Machine-learning estimates, not calculations

surrogate HSE gives Ga incorporated on the Si sublattice paired with Li incorporated on the Si sublattice in low quartz (SiO2) a binding energy (positive if they attract) (Fermi level at the valence band's top) of 1.74 eV.

surrogate HSE gives B incorporated on the In sublattice paired with N incorporated on the O sublattice in Ga1 In1 O4 Zn1 [P2/m] (an ordered alloy) a binding energy (positive if they attract) (B_In(+1) + N_O(+4) → B_In–N_O(+5)) of 2.07 eV.

ML-estimated HSE predicts that Fe on In's site next to Ge on In's site in bixbyite In2O3 [Ia-3] has a binding energy (positive if they attract) (Fe_In(0) + Ge_In(+1) → Fe_In–Ge_In(+1)) of 0.02 eV.

ML-HSE predicts that a substitutional Al atom paired with a Na interstitial in diamond cubic Si [Fd-3m] has a binding energy (positive if they attract) (Fermi level at mid-gap) of 0.57 eV.